# ML estimates for possibly hypothetical materials

formula  functional  remark  threshold shift [V]
amorphous SiO<sub>2</sub>/HfO<sub>2</sub> stack with an oxide layer whose cations are 75% thorium and 25% promethium  ML-r²SCAN  a learned potential made the glass; this method failed a lab check; the HfO2 is largely crystalline  -0.420
amorphous SiO<sub>2</sub>/HfO<sub>2</sub> stack with an oxide layer whose cations are 75% neodymium and 25% silver  ML-r²SCAN  a learned potential made the glass; this method failed a lab check; the HfO2 is largely crystalline  -0.780